Machine-learning estimates, not calculations

When the tetragonal CuMnAs (100)/hexagonal Ti<sub>2</sub>AlC (0001) interface is calculated with surrogate r²SCAN+rVV10, the work of separation (WoS) is 3.59 J/m². We ran surrogate r²SCAN+rVV10 on the fcc Pt (111)/hexagonal TaS<sub>2</sub> (0001) interface and found that its work of separation (WoS) is 1.55 J/m². When the hexagonal LaGa<sub>2</sub> (0001)/tetragonal CuAlS<sub>2</sub> (110) interface is calculated with surrogate r²SCAN+rVV10 (remark: this method failed a lab check: work of separation), the work of separation (WoS) is 1.64 J/m². When the tetragonal CaO<sub>2</sub> (001)/orthorhombic Si<sub>2</sub>N<sub>2</sub>O (010) interface is calculated with surrogate r²SCAN+rVV10, the work of separation (WoS) is 2.18 J/m². We ran surrogate r²SCAN+rVV10 on C2/m Nb6C5(110) on R-3m RbHoS2(0001) (remark: this method failed a lab check: work of separation) and found that its work of separation (WoS) is 0.62 J/m². When the GaSe (0001) [P6<sub>3</sub>/mmc]/tetragonal Rb<sub>2</sub>CaH<sub>4</sub> (001) interface is calculated with surrogate r²SCAN+rVV10, the work of separation (WoS) is 0.21 J/m². When P63/mmc PdTe(10-10) on Fm-3m Pt(110) is calculated with surrogate r²SCAN+rVV10, the work of separation (WoS) is 2.54 J/m². When the PuBr3-type DyCl<sub>3</sub> (001)/rhombohedral NaInSe<sub>2</sub> (10-14) interface is calculated with surrogate r²SCAN+rVV10, the work of separation (WoS) is 0.26 J/m². We ran surrogate r²SCAN+rVV10 on In(101) on HfO2(001) (baddeleyite structure) (remark: this method failed a lab check: a work of adhesion's change between two substrates) and found that its interfacial cleavage energy is 0.66 J/m². We ran surrogate r²SCAN+rVV10 on P4/mmm NbRu(110) on I41md NbAs(001) and found that its work of separation (WoS) is 5.07 J/m². We ran surrogate r²SCAN+rVV10 on the CsCl-type SmRh (110)/cubic VN (100) interface and found that its work of separation (WoS) is 2.46 J/m². We ran surrogate r²SCAN+rVV10 on the cubic MgPd (111)/stannite Ag<sub>2</sub>ZnSnS<sub>4</sub> (001) interface (remark: this method failed a lab check: work of separation) and found that its work of separation (WoS) is 1.59 J/m². When the cubic Nb<sub>3</sub>Al<sub>2</sub>C (110)/rhombohedral PtTe (0001) interface is calculated with surrogate r²SCAN+rVV10, the work of separation (WoS) is 1.59 J/m². When the orthorhombic LaInO<sub>3</sub> (110)/trigonal MgBr<sub>2</sub> (0001) interface is calculated with surrogate r²SCAN+rVV10, the work of separation (WoS) is 0.27 J/m². We ran surrogate r²SCAN+rVV10 on the orthorhombic Pd<sub>3</sub>Te<sub>2</sub> (010)/cubic YSe (100) interface and found that its work of separation (WoS) is 2.05 J/m². We ran surrogate r²SCAN+rVV10 on the antifluorite Ir<sub>2</sub>P (100)/tetragonal MoO<sub>2</sub> (100) interface and found that its work of separation (WoS) is 2.16 J/m². When the tetragonal Zr<sub>3</sub>Te (100)/cubic YPd<sub>3</sub> (100) interface is calculated with surrogate r²SCAN+rVV10, the work of separation (WoS) is 3.42 J/m². When the tetragonal Fe<sub>2</sub>B (001)/CdSb-type ZnAs (100) interface is calculated with surrogate r²SCAN+rVV10 (remark: this method failed a lab check: work of separation), the work of separation (WoS) is 2.58 J/m². We ran surrogate r²SCAN+rVV10 on the C40 TaGe<sub>2</sub> (0001)/rhombohedral ZnSnF<sub>6</sub> (01-12) interface (remark: this method failed a lab check: work of separation) and found that its work of separation (WoS) is 1.02 J/m². When I4/m Nb5Te4(110) on Cmcm ZrSi(001) is calculated with surrogate r²SCAN+rVV10, the work of separation (WoS) is 1.36 J/m². When Pm-3m CoGa(110) on I41/amd TiO2(112) is calculated with surrogate r²SCAN+rVV10 (remark: this method failed a lab check: work of separation), the work of separation (WoS) is 0.65 J/m². We ran surrogate r²SCAN+rVV10 on Ce (001) on orthorhombic perovskite-type LaGaO<sub>3</sub> (010) (remark: this method failed a lab check: a work of adhesion's change between two substrates) and found that its interfacial cleavage energy is 3.75 J/m². When the monoclinic TaS<sub>3</sub> (10-1)/orthorhombic Nb<sub>3</sub>B<sub>4</sub> (101) interface is calculated with surrogate r²SCAN+rVV10, the work of separation (WoS) is 1.99 J/m². We ran surrogate r²SCAN+rVV10 on the CsCl-type LiTl (110)/L21 Co<sub>2</sub>FeAl (110) interface and found that its work of separation (WoS) is 2.01 J/m². We ran surrogate r²SCAN+rVV10 on Fm-3m ThP(100) on P63/mmc AlTi4N3(0001) and found that its work of separation (WoS) is 2.91 J/m². When the β-W (110)/orthorhombic Ru<sub>2</sub>Si (010) interface is calculated with surrogate r²SCAN+rVV10, the work of separation (WoS) is 5.5 J/m². We ran surrogate r²SCAN+rVV10 on P-3m1 HfTe2(0001) on F-43m BAs(111)B (remark: this method failed a lab check: work of separation) and found that its work of separation (WoS) is 0.33 J/m². We ran surrogate r²SCAN+rVV10 on the CsCl-type YbIn (100)/trigonal Ta<sub>2</sub>C (0001) interface and found that its work of separation (WoS) is 3.27 J/m². We ran surrogate r²SCAN+rVV10 on the rhombohedral NaTmS<sub>2</sub> (0001)/β-Mg<sub>2</sub>V<sub>2</sub>O<sub>7</sub> (001) interface and found that its work of separation (WoS) is 0.57 J/m². We ran surrogate r²SCAN+rVV10 on the hexagonal ZrB<sub>2</sub> (11-20)/orthorhombic PtSi (101) interface and found that its work of separation (WoS) is 3.54 J/m². We ran surrogate r²SCAN+rVV10 on Fm-3m TbAs(100) on P4/mmm CoPt(101) and found that its work of separation (WoS) is 2.4 J/m². When the orthorhombic V<sub>3</sub>B<sub>4</sub> (110)/trigonal Zr<sub>5</sub>Te<sub>6</sub> (11-20) interface is calculated with surrogate r²SCAN+rVV10, the work of separation (WoS) is 2.53 J/m².